{"formula": "C12H16ClN5O2S", "sg": "P-1", "xc": "ML-r2SCAN+rVV10 shifted to the HSE06 gap", "energy at which direct absorption first reaches 1 per micrometre [eV]": 3.87}
{"formula": "tetragonal Ba2Pd3NiSb4 (barium palladium nickel antimonide)", "sg": "P-4m2, No. 115", "xc": "ML-r²SCAN", "root-mean-square Fermi velocity [×10⁵ m/s]": 4.92}
{"formula": "triclinic AgBBeO5Sn", "sg": "P-1, No. 2", "xc": "ML-r²SCAN", "bandgap (r2SCAN, SOC not included) [eV]": 1.85}
{"formula": "monoclinic BaNNb3O7", "sg": "Cm, No. 8", "xc": "ML-r²SCAN", "electron DOS effective mass [m_0]": 1.62}
{"formula": "cubic Cr-Co-Ga compound CrCo6Ga", "sg": "Fm-3m, No. 225", "xc": "ML-r²SCAN", "largest atomic magnetic moment [μ_B]": 2.47}
{"formula": "YRhGa3Ge", "sg": "I4mm", "xc": "ML-r²SCAN", "R(633 nm) [%]": 56.8}
{"formula": "orthorhombic ordered InSb0.25As0.75", "sg": "Pmn2_1, No. 31", "case": "point defect Te_As, in the growth that favours it most", "xc": "ML-r2SCAN+rVV10 with HSE06 band edges", "remark": "further charges may be stable", "formation energy E_f of the defect with charge 0 for a Fermi level at the top of the valence band [eV]": 0.10}
{"formula": "tetragonal Cu-Nb-Pd compound Cu4NbPd5", "sg": "P4/mmm, No. 123", "xc": "ML-r²SCAN", "bare intraband plasma frequency ħω_p [eV]": 5.16}
{"formula": "tetragonal EuBe2As2 (europium beryllium arsenide)", "sg": "I4/mmm, No. 139", "xc": "ML-r²SCAN", "vibrational Helmholtz free energy at 200 K [meV per atom]": 25.9}
{"formula": "orthorhombic In3PPd3Se2Te3", "sg": "Cmmm, No. 65", "xc": "ML-r2SCAN+rVV10", "ρλ [×10⁻¹⁶ Ω m²]": 39.7}
{"formula": "monoclinic Ba2O5Te", "sg": "C2, No. 5", "case": "at 300 K", "xc": "ML-r²SCAN", "median mean free path of heat carriers [nm]": 9.9}
{"formula": "TiSi2 (021) [Cmcm]/monoclinic Zn2V2O7 (110)", "xc": "ML-r2SCAN+rVV10 with HSE06 band edges", "remark": "this method failed a lab check", "Schottky barrier to the valence band [eV]": 3.14}